1. BiGeSbO6 in P312, interstitial O: ML-hybrid DFT (HSE06) (remark: further charges may be stable) (+1/0) donor level above the valence band 0.43 eV
2. AlInN2 in #26, silicon-on-aluminum substitution: ML-DD-RSH-CAM (remark: further charges may be stable) (+1/0) donor level above the valence band 2.87 eV
3. SnHgNa2Te4 in #82, tellurium vacancy: ML-DD-RSH-CAM (remark: further charges may be stable) (+1/0) donor level above the valence band 0.77 eV
4. ZnS in #186, sulfur-on-zinc antisite defect: ML-hybrid DFT (HSE06) (remark: further charges may be stable) (+1/0) donor level above the valence band 0.67 eV